About these data: all values are estimated by a machine-learned model of the named method and are neither calculated nor measured. Some random noise has been added.

For the nearest-neighbour configuration of the O monovacancy and C at a site normally held by O in Sc2O3 (Ia-3), the neutral-pair binding energy expected from estimated HSE06 is about 2.9 eV.
Question: For Si at a site normally held by O next to Si on the O sublattice in Sc2O3 (Ia-3) (remark: all defects neutral), what is the pair binding energy in estimated HSE06? Answer: about 0.4 eV.
System: a pair of adjacent defects in zircon, ZrSiO4 comprising the Zn_i defect and one Li atom in an interstitial position; functional: estimated HSE06; pair binding energy (neutral charge states, negative if unbound): 0.2 eV.
The estimated HSE06 pair binding energy (energy of the isolated neutral defects minus that of the neutral pair) for Cl occupying one Sb site and a single Ba atom replacing Ga side by side in GaSb is about 3.0 eV.
Note that the estimated HSE06 binding energy (energy released when two neutral defects form a neutral pair) for one Zn atom in an interstitial position immediately neighbouring the C interstitial in rutile TiO2 is 0.3 eV.
